# Learned estimates of DFT results for known or invented materials (not first-principles results)

With ML-r2SCAN meta-GGA, we obtain for Ga₃Zn₄Y₂Si (P4̄m2, #115) a plasma frequency of 4.52 eV.